Formula  Method  Remark  Result
R-3m RbNdSe2(10-14) on Pnnm FeAs2(101)  ML-r2SCAN+rVV10 with HSE06 band edges  4f levels left out  valence band step from FeAs2 to RbNdSe2 -0.9 eV
tetragonal CuAlS2(110) grown on hexagonal ZnO(10-10)  ML-r2SCAN+rVV10 with HSE06 band edges  -  valence band step from ZnO to CuAlS2 1.4 eV
Pbca HfO2(010) on F-43m TiPtGe(110)  ML-r2SCAN+rVV10 with HSE06 band edges  -  valence band step from TiPtGe to HfO2 -4.0 eV
cubic RbF(100) grown on tetragonal ZnGeP2(100)  ML-r2SCAN+rVV10 with HSE06 band edges  -  valence band step from ZnGeP2 to RbF -2.7 eV